Machine-learning estimates, not calculations

compound  space group  system  method  remark  result
AlN  P63mc  mobile interstitial P in the +3 charge state, wurtzite  ML-estimated r2SCAN  -  kinetic barrier to long-range diffusion 1.48 eV
4H-SiC  -  first-neighbour pair formed by the Si-on-C substitution and the In-on-Si substitution  ML-predicted HSE06  shallow levels aren't counted  (0/-1) level measured from the valence band maximum 1.4 eV